Within ML-r²SCAN, Th3Zr2Al3GaRh5C2 [Fm-3m] is found to have a reflectance at 550 nm of 49.1 %.
Hf2ZnCo2Po2O11 [P21/c] was studied in ML-r2SCAN+U, where its energy separation to the next conduction band of the same spin equals 0.05 eV.
Within ML-r2SCAN+rVV10, the cementite-type Cr3C(001)/orthorhombic BeSiN2(010) interface is found to have a shortest interatomic distance across the interface of 1.94 Å.
Within ML-r²SCAN, CrP3O9 [Cc] is found to have a ratio of bulk modulus to shear modulus of 1.29.